Surrogate-model predictions

film of cubic V(100) on cubic LaZn(110) by estimated r²SCAN+rVV10 -> work per unit area to separate the interface into two free surfaces 2.57 J/m²
P6/mmm HfB2(11-20) on P63/mmc MoSe2(0001) by estimated r²SCAN+rVV10 (remark: this method failed a lab check: work of separation) -> work per unit area to separate the interface into two free surfaces 0.82 J/m²
film of orthorhombic Ti3B4(001) on tetragonal Hf3Si2(100) by estimated r²SCAN+rVV10 -> work per unit area to separate the interface into two free surfaces 3.6 J/m²
film of cubic Rb2O(100) on trigonal BaMg2Sb2(10-11) by estimated r²SCAN+rVV10 -> work per unit area to separate the interface into two free surfaces 0.28 J/m²
CuZn(110) in contact with Si-terminated Mo5Si3(110) by estimated r²SCAN+rVV10 (remark: this method has passed no lab check, and failed one on pairs that react) -> reversible work per unit area to separate the interface into two free surfaces 2.59 J/m²
Fd-3m Ti2C(100) on P4mm PbTiO3(210) by estimated r²SCAN+rVV10 (remark: this method failed a lab check: work of separation) -> work per unit area to separate the interface into two free surfaces 3.48 J/m²
film of cubic Ti3AlN(100) on cubic GaAs(100) by estimated r²SCAN+rVV10 (remark: this method failed a lab check: work of separation) -> work per unit area to separate the interface into two free surfaces 2.85 J/m²
film of cubic ZnS(110) on orthorhombic CaNb2O6(010) by estimated r²SCAN+rVV10 -> work per unit area to separate the interface into two free surfaces 0.71 J/m²
film of orthorhombic Pd3Te2(010) on tetragonal SnF4(001) by estimated r²SCAN+rVV10 (remark: this method failed a lab check: work of separation) -> work per unit area to separate the interface into two free surfaces 0.46 J/m²
P42/nmc HgI2(001) on Pm-3m SrTiO3(100) by estimated r²SCAN+rVV10 -> work per unit area to separate the interface into two free surfaces 0.4 J/m²
F-43m AgI(100) on C2/m Al2O3(100) by estimated r²SCAN+rVV10 -> work per unit area to separate the interface into two free surfaces 0.26 J/m²
La(111) in contact with NiGe(210) by estimated r²SCAN+rVV10 (remark: this method has passed no lab check, and failed one on pairs that react) -> reversible work per unit area to separate the interface into two free surfaces 2.95 J/m²